Machine-learning estimates, not calculations

* wurtzite beryllium oxide, Va_O-mediated S_O diffusion, q = +2: ML-HSE06 hybrid DFT migration barrier 2.78 eV
* rhombohedral lithium tantalate, Sb interstitial migration, q = +1: ML-r2SCAN meta-GGA migration barrier 1.23 eV